Rough figures, taken from calculations and perturbed at random

approximate HSE06 predicts that interstitial P in the -1 charge state in ZnTe (zinc-blende) (remark: The final single points moved r2SCAN's barrier by -0.15 eV, so it depends on the k-points, or on which electronic state a run finds) has a hopping barrier for long-range diffusion (at least along [1 0 -1]) of 0.98 eV.
approximate r2SCAN predicts that Ta on interstitial sites carrying total charge +2 in zinc-blende GaSb (unpaired electrons: 3) (remark: The search reached its limit of time before it had tried every likely hop, so a lower path is likelier than usual; The lowest form's or the saddle's largest moves, in the smaller cell and then in HSE06, add up to over 0.8 Å, so HSE06's value is less sure) has a rate-limiting migration barrier (in all three dimensions) of 1.48 eV.
approximate HSE06 predicts that Sc on Cd moving with a neighbouring V_Cd, q = -1 in zinc-blende CdTe has a diffusion barrier (in all three dimensions) of 1.09 eV.
approximate r2SCAN gives W atom at an interstitial site in the +6 charge state in InGaZnO4 (ordered crystalline) (remark: In r2SCAN a form with the displaced host atom further from the guest, or the host further rearranged, lies up to 2.0 eV below the lowest compact form) a migration barrier (along [0 1 0]) of 1.89 eV.
approximate r2SCAN predicts that Ge atom at an interstitial site in the +2 charge state in Si in Fd-3m (diamond-cubic) (remark: In r2SCAN, at the highest saddle, a mostly empty level lies below the host's valence edge, so the defect may not quite hold this charge there) has a migration barrier (in all three dimensions) of 1.43 eV.
approximate r2SCAN predicts that diffusing Al interstitials with charge +1 in YF3 (orthorhombic) has a long-range migration barrier (along [0 1 0]) of 1.43 eV.
approximate r2SCAN gives Mg migration by the vacancy mechanism in TaC in Fm-3m (rock-salt, on Ta's site, paired with a vacancy of Ta) (remark: The lowest form has the vacancy as far from the guest as the definition allows, so they may repel, and be kept together only by the definition) a long-range migration barrier (in all three dimensions) of 5.38 eV.
approximate r2SCAN gives Hf migration by the interstitial mechanism in Y2O3 in Ia-3 (bixbyite, charge +2) an energy barrier for diffusion (excluding formation) (in all three dimensions) of 2.1 eV.
approximate r2SCAN predicts that Co-site Ag with an adjacent Co vacancy in hcp Co has a migration enthalpy (within the (0 0 1) plane) of 0.92 eV.
approximate r2SCAN predicts that Be(i) in the +2 charge state in In2O3 (bixbyite) has a migration enthalpy (in all three dimensions) of 1.11 eV.
approximate HSE gives interstitial vanadium diffusion in bulk 2H-MoS2 in No. 194 (+2 charge state, unpaired electrons: 3) (remark: r2SCAN's barrier changed by -0.14 eV from the smaller supercell to the larger, so it may not be converged in the cell's size) a migration barrier within the (0 0 1) plane of 1.55 eV.
approximate HSE06 predicts that the +4 state of interstitially diffusing Hf in LaAlO3 (rhombohedral) (remark: In r2SCAN a form with the displaced host atom further from the guest, or the host further rearranged, lies up to 0.5 eV below the lowest compact form) has an energy barrier for diffusion (excluding formation) (in all three dimensions) of 3.85 eV.
approximate HSE06 gives Cl(i) [+1] in In0.5Ga0.5As, with In and Ga in alternate (001) planes (the real alloy is mostly random) a diffusion barrier (within the (0 0 1) plane) of 0.87 eV.
approximate HSE06 predicts that the +4 state of the Hf interstitial in rock-salt MgO (remark: 1 of the search's elastic bands or relaxations gave no result, which could hide a lower path; r2SCAN's barrier changed by +1.18 eV from the smaller supercell to the larger, so it may not be converged in the cell's size; In r2SCAN another form that isn't compact lies up to 0.4 eV below the one that the barrier counts from) has a migration barrier (in all three dimensions) of 4.38 eV.
approximate r2SCAN gives Mn_i [+2] in SiC in F-43m (3C, unpaired electrons: 5) a migration barrier (in all three dimensions) of 2.39 eV.
approximate HSE06 predicts that sulfur migration by the vacancy mechanism in TiO2 in P42/mnm (rutile, on O's site, paired with a vacancy of O, charge +2) has a migration barrier (within the (0 0 1) plane) of 1.41 eV.